Machine-learning estimates, not calculations

Crystal  Method  Remark  Work of separation [J/m2]
Au(111)/VN(110)  surrogate r2SCAN+rVV10  this method has passed no lab check, and failed one on pairs that react  2.1
D88 Ti5Si3(10-11)/cubic Laves phase HfMo2(110) interface  surrogate r2SCAN+rVV10  -  4.6
cubic YMg(110)/hexagonal SrAg5(11-21) interface  surrogate r2SCAN+rVV10  -  1.9
orthorhombic TlAgTe(100)/tetragonal La2O2Te(101) interface  surrogate r2SCAN+rVV10  -  0.6
antifluorite Ir2P(100)/cubic NbO(100) interface  surrogate r2SCAN+rVV10  -  5.6
cubic LaSn3(100)/cubic FeCo(110) interface  surrogate r2SCAN+rVV10  -  2.9
F-43m TiNiSn(110) on P3m1 CuScS2(11-20)  surrogate r2SCAN+rVV10  -  1.7
hexagonal Ti2InN(10-10)/trigonal TiSe2(0001) interface  surrogate r2SCAN+rVV10  -  1.1
P63/mmc TiSe(10-10) on Pnma TiB(001)  surrogate r2SCAN+rVV10  -  2.7
orthorhombic Nb2B3(010)/orthorhombic NiGe(001) interface  surrogate r2SCAN+rVV10  -  3.6
orthorhombic PtGe(011)/monoclinic AlGa3N4(010) [wurtzite (11-20)] interface  surrogate r2SCAN+rVV10  this method failed a lab check: work of separation  1.8
Pna21 ZnSiN2(100) on C2/m MnPS3(001)  surrogate r2SCAN+rVV10  -  0.5
Pm-3n Nb3Sn(100) on Pbam Ti9Se2(100)  surrogate r2SCAN+rVV10  -  3.9
Ba(110)/SnO2(101)  surrogate r2SCAN+rVV10  this method failed a lab check: a work of adhesion's change between two substrates  3.5
hexagonal PtSn(10-10)/tetragonal Cu2S(100) interface  surrogate r2SCAN+rVV10  this method failed a lab check: work of separation  1.1
cubic BP(110)/monoclinic LaTaO4(001) interface  surrogate r2SCAN+rVV10  -  0.8
cubic Laves phase YNi2(111)/orthorhombic Si2N2O(010) interface  surrogate r2SCAN+rVV10  this method failed a lab check: work of separation  3.5
I41/amd YSi2(101) on Pm-3m YAg(110)  surrogate r2SCAN+rVV10  -  2.3
bcc Cr(100)/orthorhombic SrZrO3(010) interface  surrogate r2SCAN+rVV10  this method failed a lab check: work of separation  1.9
orthorhombic Cu3Sn(021)/orthorhombic Bi2TeO6(110) interface  surrogate r2SCAN+rVV10  this method failed a lab check: work of separation  1.5
Fd-3m C(100) on Pm-3m KTaO3(100)  surrogate r2SCAN+rVV10  -  1
Fe(110)/YB-terminated YB2(11−21)  surrogate r2SCAN+rVV10  this method has passed no lab check, and failed one on pairs that react  4.1
bcc Na(110)/tetragonal MoO2(001) interface  surrogate r2SCAN+rVV10  -  1.3
orthorhombic NbB(010)/cubic InSb(110) interface  surrogate r2SCAN+rVV10  this method failed a lab check: work of separation  2.6